formula; symmetry; case; functional; remark; result
Cr2W3O12; C2/m; -; ML-r²SCAN+U, with HSE06's ε∞; -; static relative permittivity 6.9
N in Al at 550 K; -; -; ML-DFT-r2SCAN; -; GB segregation free energy -0.36 eV
Ir2Sb3Se3; Pmn2_1; (0 1 0) surface; ML-r²SCAN+rVV10; -; γ_surf 0.82 J/m2
Ge30Sb7Si63 glass; -; -; ML-r²SCAN+rVV10; a learned potential made the glass; Young's modulus of elasticity 91 GPa